Estimated by a model fitted to DFT

Compound & Space group & Case & Method & Migration barrier [eV] \\
\hline
3C-silicon carbide & F$\bar{4}$3m, #216 & migration of the $\mathrm{Zn_{C}}$–$\mathrm{v_{C}}$ pair, 4- charge state & estimated r²SCAN & 4.68 \\
anatase titanium dioxide & I4$_1$/amd, #141 & migration of the $\mathrm{Be_{Ti}}$–$\mathrm{v_{Ti}}$ pair, 6- charge state & surrogate r²SCAN & 1.89 \\